ZnGaAlTe$_{3}$Se (space group P1) by ML-r2SCAN+rVV10 -> C$_{66}$ 30.5 GPa
KVMoO6 (space group Cm) by ML-r2SCAN+rVV10 -> V/N 14.0 Å3/atom
NaMo$_{6}$GeP$_{3}$ (space group P$\bar{6}$m2) by ML-r2SCAN -> average interband dielectric loss factor ε″ over the 800–2500 nm band 36.8
Y$_{4}$Fe$_{3}$ (space group P6/mmm) by ML-r2SCAN -> ρλ along the worst axis 40.5 ×10⁻¹⁶ Ω m²
ordered Mg$_{0.8}$Cd$_{0.2}$Se (space group R3m), calculated at 300 K by ML-r2SCAN+rVV10 -> phonon thermal diffusivity 6.5 mm²/s
Ba$_{9}$Sr$_{3}$Te$_{8}$O$_{4}$ (space group P1), calculated at 300 K by ML-r2SCAN+rVV10 -> volumetric heat capacity at constant volume 1.17 MJ/(m³ K)
SrAu$_{5}$Ge$_{2}$Bi (space group P4/mmm) by ML-r2SCAN -> width of the photon-energy range with hyperbolic dispersion 0.000 eV
MgCd$_{3}$(SnO$_{3}$)$_{4}$ (space group R$\bar{3}$) by ML-r2SCAN -> band strength A of the most intense IR absorption 3545 km/mol
Hg$_{0.125}$Cd$_{0.6875}$Mg$_{0.1875}$Te/Al$_{0.5}$In$_{0.5}$Sb on a (001) Zn$_{0.375}$Cd$_{0.625}$Te substrate by ML-HSE06 with spin–orbit coupling -> estimated band gap of In$_{0.5}$Al$_{0.5}$Sb 1.02 eV
La$_{2}$Ga$_{7}$Al$_{12}$ (space group P$\bar{3}$) by ML-r2SCAN -> ε$_{2}$ at 1.5 eV excluding the intraband (Drude) term 52.8
ZrNiC$_{4}$ (space group Pbam) by ML-r2SCAN -> density of states at the Fermi energy 0.236 per eV per atom
SrLa$_{3}$Se$_{4}$ (space group Cmmm) by ML-r2SCAN+rVV10 -> total density of states (TDOS) at E$_{F}$ 0.495 per eV per atom
CdGeTeO$_{6}$(11$\bar{2}$1) slab (space group P312), from the bulk band edges by ML-HSE06 -> conduction band minimum below the vacuum level 5.43 eV
Ca$_{3}$Ga$_{3}$Al$_{2}$ (space group Cmcm) by ML-r2SCAN -> ε$_{2}$ at 1.5 eV excluding the intraband (Drude) term 25.8
Tl2PrCl5 (space group Pnma) by ML-r2SCAN+rVV10 shifted to the HSE06 gap -> direct-transition absorption coefficient α(589 nm) 0.0 per μm
KB$_{3}$Sb$_{2}$H$_{12}$ (space group Cmcm) by ML-r2SCAN -> electron effective mass along c 1.03 m_e